Estimates for ideal, clean interfaces

Task: estimate the ML-r2SCAN+rVV10 result for the Zr5Si3(10-10)/PtSi(101) interface.
Answer: W_sep 3.8 J/m2

Q: What does ML-r2SCAN+rVV10 give for the Ca2Sn(100)/Sr4As2O(001) interface?
A: The W_sep is 1.27 J/m2.

Task: estimate the ML-r2SCAN+rVV10 result for the Cu3Al(001)/LiTl(111) interface.
Answer: W_sep 1.92 J/m2

Task: estimate the ML-r2SCAN+rVV10 result for R-3m MoB2(01-12) on P63/mmc AlTi4N3(0001).
Answer: W_sep 4.35 J/m2

Task: estimate the ML-r2SCAN+rVV10 result for the TbHg(111)/TaB2(10-11) interface.
Answer: W_sep 2.55 J/m2

Task: estimate the ML-r2SCAN+rVV10 result for the Ru2B3(10-10)/ThSe(100) interface.
Answer: W_sep 2.79 J/m2

Q: What does ML-r2SCAN+rVV10 give for R-3c Cr2O3(01-12) on P63mc AlN(10-10)?
A: The W_sep is 3.02 J/m2.

Task: estimate the ML-r2SCAN+rVV10 result for the TaO2(110)/NbTe4(100) interface.
Answer: W_sep 0.65 J/m2

Task: estimate the ML-r2SCAN+rVV10 result for Ca(111) on top of NiGe(011) (remark: this method has passed no lab check, and failed one on pairs that react).
Answer: W_sep 2.41 J/m2

Task: estimate the ML-r2SCAN+rVV10 result for the Ni2Si(100)/LaSb5O12(10-14) interface (remark: this method failed a lab check: work of separation).
Answer: W_sep 1.8 J/m2

Task: estimate the ML-r2SCAN+rVV10 result for I4/mmm TiGa3(001) on I4/mcm Ta2B(101).
Answer: W_sep 4.02 J/m2

Task: estimate the ML-r2SCAN+rVV10 result for the Hf3Al3C5(0001)/VB2(10-12) interface.
Answer: W_sep 3.28 J/m2